Task: estimate the ML-r2SCAN meta-GGA result for crystalline ZrC/a-ZrO$_2$ (remark: a learned potential made the glass; this method failed a lab check).
Answer: effective work function 4.4 eV

Task: estimate the ML-r²SCAN+rVV10 result for the RuO$_2$ (110)–CuZn (110) interface (remark: this method failed a lab check).
Answer: work of separation 2.0 J/m²